# Approximate values from a learned model for real and hypothetical materials (not simulated directly)

* BaFeMoO₆Zn (Pc): ML-r2SCAN+U and HSE06 largest longitudinal d 10 pC/N